{"compound": "AuCo2Zn8Ti4Zr3", "space_group": "P-62m", "method": "ML-r²SCAN", "elastic constant (C12) [GPa]": 94}
{"compound": "PtBa2Ge3", "space_group": "Fmmm", "method": "ML-r²SCAN", "elastic constant (C12) [GPa]": 30}
{"compound": "Ru3B", "space_group": "Immm", "method": "ML-r²SCAN", "elastic constant (C12) [GPa]": 227}
{"compound": "Ir24H22Cl2CoN6O2", "space_group": "P-1", "method": "ML-r²SCAN+rVV10", "elastic constant (C12) [GPa]": 83}
{"compound": "InPd2Mg4Si", "space_group": "P-6m2", "method": "ML-r²SCAN", "elastic constant (C12) [GPa]": 84}
{"compound": "Ba3Zn2Bi2Te9", "space_group": "P2221", "method": "ML-r²SCAN+rVV10", "elastic constant (C12) [GPa]": 20}
{"compound": "CuCrScP4", "space_group": "Imma", "method": "ML-r²SCAN", "elastic constant (C12) [GPa]": 57}
{"compound": "CaLaPdGe2", "space_group": "C2/m", "method": "ML-r²SCAN", "elastic constant (C12) [GPa]": 48}
{"compound": "Sn2TeS", "space_group": "P21/m", "method": "ML-r²SCAN", "elastic constant (C12) [GPa]": 19}
{"compound": "LiIrAl2", "space_group": "Fm-3m", "method": "ML-r²SCAN", "elastic constant (C12) [GPa]": 132}
{"compound": "Pd3CuAs8", "space_group": "R-3", "method": "ML-r²SCAN", "elastic constant (C12) [GPa]": 78}
{"compound": "Fe9V9Al16Hf6", "space_group": "C2/m", "method": "ML-r²SCAN", "elastic constant (C12) [GPa]": 80}
{"compound": "Mg16Ni4Bi2P4O33", "space_group": "C2/c", "method": "ML-r²SCAN+U", "elastic constant (C12) [GPa]": 84}
{"compound": "IrMgCd2O6", "space_group": "P2_1/c", "method": "ML-r²SCAN", "elastic constant (C12) [GPa]": 119}
{"compound": "TlZnSb", "space_group": "Pnma", "method": "ML-r²SCAN+rVV10", "elastic constant (C12) [GPa]": 26}
{"compound": "Ti2ON2", "space_group": "C2/c", "method": "ML-r²SCAN", "elastic constant (C12) [GPa]": 146}